According to ML-DFT (r2SCAN), RbK7Ta8O24 (Pm-3m) has a cohesion energy of 6.42 eV per atom.
At the ML-DFT (r2SCAN) level, lithium thallium indium chloride (Li₂TlInCl₆) (R3, rhombohedral) shows a cohesion energy of 3.15 eV per atom.
According to ML-DFT (r2SCAN), N₆C (Cmcm, orthorhombic) has a cohesion energy of 4.44 eV per atom.
According to ML-r²SCAN+rVV10, ordered Sr₀.₇₅Ca₀.₂₅Se₀.₅S₀.₅ (P4/mmm, tetragonal) has a cohesion energy of 4.89 eV per atom.
At the ML-DFT (r2SCAN) level, ruthenium iron silicide (Ru₃Fe₂Si₃) (P6₃/mcm, hexagonal) shows a cohesion energy of 5.69 eV per atom.
At the ML-DFT (r2SCAN) level, Ge5BiSe2 (I4/mmm) shows a cohesion energy of 3.30 eV per atom.
According to ML-DFT (r2SCAN), dysprosium aluminum silicide (Dy₂Al₃Si₂) (C2/m, monoclinic) has a cohesion energy of 4.64 eV per atom.
At the ML-DFT (r2SCAN) level, Pd₉Ga₇ intermetallic (Cmmm, orthorhombic) shows a cohesion energy of 4.17 eV per atom.
At the ML-DFT (r2SCAN) level, NiHfGa intermetallic (P6₂22, hexagonal) shows a cohesion energy of 5.24 eV per atom.
At the ML-DFT (r2SCAN) level, dysprosium magnesium niobium oxide (Dy₂MgNbO₆) (P4₁22, tetragonal) shows a cohesion energy of 6.76 eV per atom.
According to ML-r²SCAN+rVV10, Bi₂Sr₆PN (P2₁/c, monoclinic) has a cohesion energy of 3.62 eV per atom.
According to ML-r²SCAN+rVV10, LaPd5Sn (P321) has a cohesion energy of 4.90 eV per atom.
According to ML-DFT (r2SCAN), molybdenum cobalt phosphide (Mo₂CoP₃) (C2/m, monoclinic) has a cohesion energy of 4.91 eV per atom.
At the ML-r²SCAN+rVV10 level, lanthanum gallium selenide (La₅GaSe₈) (I4̄, tetragonal) shows a cohesion energy of 5.41 eV per atom.
At the ML-DFT (r2SCAN) level, Sc₁₂K₅Te₈Se₉ (R3̄m, rhombohedral) shows a cohesion energy of 4.42 eV per atom.
According to ML-DFT (r2SCAN), HfZn2Co (P4/nmm) has a cohesion energy of 3.69 eV per atom.